Estimated by a model fitted to DFT

Ni(110) on top of ZrPtGe(100) | surrogate r²SCAN+rVV10 | ideal work of separation (W$_{sep}$): 4.8 J m⁻²
P42/mnm CoGa3(001) on Fm-3m CaSe(100) | surrogate r²SCAN+rVV10 (remark: this method failed a lab check: work of separation) | ideal work of separation (W$_{sep}$): 0.9 J m⁻²
perovskite CaSnO$_{3}$(100) on top of RbCl(110) | surrogate r²SCAN+rVV10 | ideal work of separation (W$_{sep}$): 0.5 J m⁻²
Fm-3m Al(110) on Pnma ZrPtGe(001) | surrogate r²SCAN+rVV10 | ideal work of separation (W$_{sep}$): 3.3 J m⁻²